Estimates, from a fitted model

# ML-estimated band gap [eV]; ML-estimated thermal conductivity κ [W/(m K)]
Na0.8K0.2Br, 6.8 1.8
GaSnTe2.91O0.09, 0.80 0.68
NaGaSe2, 2.9 1.6
La(AlS2)3, 3.2 1.2
Sr2FeK2(SeO)2, 1.9 1.7
RuH8Br6N2, 1.7 1.4
Cr2Tl2Te3Se, 0.19 0.8
CSBr, 2.9 1.8
Cs0.8K0.2PbCO3F, 4.2 0.79
RuS0.4Se1.6, 1.0 9
NiGeH2S4, 2.0 3.0
Na0.5Li1.5In2SiSe6, 2.6 1.2
Sm0.5Gd0.5MnSe2AgS6, 1.6 1.0
La0.8Gd0.2O2, 4.5 2.5
Al0.1Ga0.9S, 2.7 6.6
Ga0.77In0.23As0.62Sb0.38, 0.65 5.4
AlVCuS4, 0.9 1.7
La5Cu6.33S6.93Y0.07O4, 2.3 1.5
TiS1.36Se0.64, 0.43 3.5
Sr0.99Ba0.01HBr, 4.8 1.5
Ga0.68In0.32As0.27P0.73, 1.9 8
Sc2Sr3S7, 2.1 1.6
Ca2Hf2ZrO8, 5.2 2.4
Y0.67Dy0.33VO4, 3.6 7.1